{"compound": "C impurity in Al at T = 500 K", "method": "ML-DFT (r2SCAN)", "free energy of solute segregation to grain boundaries [eV]": -0.49}
{"compound": "Sn impurity in Ta at T = 700 K", "method": "ML-DFT (r2SCAN)", "free energy of solute segregation to grain boundaries [eV]": -0.44}
{"compound": "Sc in Al at 650 K", "method": "ML-DFT (r2SCAN)", "free energy of solute segregation to grain boundaries [eV]": -0.37}
{"compound": "Ca impurity in Cu at T = 800 K", "method": "ML-DFT (r2SCAN)", "free energy of solute segregation to grain boundaries [eV]": -1.33}
{"compound": "Mo impurity in Ni at T = 450 K", "method": "ML-DFT (r2SCAN)", "free energy of solute segregation to grain boundaries [eV]": -0.28}
{"compound": "Ca impurity in Ni at T = 650 K", "method": "ML-DFT (r2SCAN)", "free energy of solute segregation to grain boundaries [eV]": -1.61}
{"compound": "Rh impurity in Ta at T = 700 K", "method": "ML-DFT (r2SCAN)", "free energy of solute segregation to grain boundaries [eV]": -0.60}
{"compound": "Li impurity in Al at T = 550 K", "method": "ML-DFT (r2SCAN)", "free energy of solute segregation to grain boundaries [eV]": -0.22}